| Formula | Space group | Case | Method | Remark | Ionization potential (IP) [eV] |
|---|---|---|---|---|---|
| (0001) Hf2MgBaO6 surface | R-3, rhombohedral | - | ML-r²SCAN | - | 4.22 |
| (100) Sc2MnMg2S6 surface | C2/m, monoclinic | - | ML-r²SCAN | - | 5.32 |
| (100) TlSeTe surface | C2, monoclinic | - | ML-r2SCAN+rVV10 | - | 4.70 |
| (001) Hf7Na2N10 surface | C2/m, monoclinic | - | ML-r²SCAN | - | 2.38 |
| Ga2AsP | P-4m2 | (210) surface | ML-r2SCAN+rVV10 | - | 5.34 |
| BaPr2FeS5 | I4/mcm | (111) surface | ML-r²SCAN | 4f levels left out | 4.38 |
| (310) Hg3Ag6PuSe3I9 surface | Cmc2_1, orthorhombic | - | ML-r2SCAN+rVV10 | - | 5.71 |
| La3N2Br3 | Cmcm | (010) surface | ML-r2SCAN+rVV10 | - | 5.49 |
| (101) TaNaTeO6 surface | Imma, orthorhombic | - | ML-r²SCAN | - | 5.37 |
| (010) Al3BN4 surface | Cm, monoclinic | - | ML-r²SCAN | - | 5.48 |
| Sr5Sc3In3Hg3S3O11 | P-1 | (-212) surface | ML-r²SCAN | - | 4.10 |
| (11-23) HoNaS2 surface | R-3m, rhombohedral | - | ML-r2SCAN+rVV10 | 4f levels left out | 5.38 |
| AgYSe2 | Fd-3m | (100) surface | ML-r²SCAN | - | 5.11 |
| BaSc2S4 | I-4m2 | (100) surface | ML-r2SCAN+rVV10 | - | 5.36 |
| (10-14) Nb4La2Sr2O15 surface | P3c1, trigonal | - | ML-r²SCAN | - | 6.22 |
| (001) PaYO4 surface | I4_1/amd, tetragonal | - | ML-r²SCAN | - | 6.64 |
| CsBiF6 (caesium hexafluorobismuthate) | R-3, rhombohedral | (0001) surface | ML-r²SCAN | - | 9.65 |
| Ba3Ho4O9 | R32 | (0001) surface | ML-r²SCAN | 4f levels left out | 2.30 |
| (100) TiMgTb2O6 surface | P2_1/c, monoclinic | - | ML-r²SCAN | 4f levels left out | 6.25 |
| (001) HfRb2Br5F surface | I4mm, tetragonal | - | ML-r2SCAN+rVV10 | - | 6.48 |
| Cs4Sb2ITe2Cl9 | I-4m2 | (112) surface | ML-r²SCAN | - | 5.40 |
| (120) Zn2CuH2Pb3O7 surface | Pbam, orthorhombic | - | ML-r²SCAN | - | 4.76 |
| (011) PtCu2P4S2 surface | P2_1/c, monoclinic | - | ML-r2SCAN+rVV10 | - | 5.25 |
| Sr4MgO5 | I4 | (110) surface | ML-r²SCAN | - | 3.70 |
| CsKSbAsP2 | C2/m | (001) surface | ML-r2SCAN+rVV10 | - | 2.82 |
| ScInCF2 | P6522 | (0001) surface | ML-r2SCAN+rVV10 | - | 5.01 |
| C9H9N5O | P-1 | (102) surface | ML-r²SCAN | - | 5.82 |
| (42-1) C20H12Ag2O4 surface | C2/c, monoclinic | - | ML-r2SCAN+U+rVV10 | - | 5.42 |
| RbTcO4 (rubidium pertechnetate) | Pnma, orthorhombic | (001) surface | ML-r2SCAN+rVV10 | - | 7.86 |
| (100) TaAlBaO5 surface | C2/c, monoclinic | - | ML-r²SCAN | - | 5.72 |
| (101) Cd4MgHfSrTe8 surface | P-1, triclinic | - | ML-r2SCAN+rVV10 | - | 5.33 |
| MgCdZnTeO6 | Pna21 | (100) surface | ML-r²SCAN | - | 6.46 |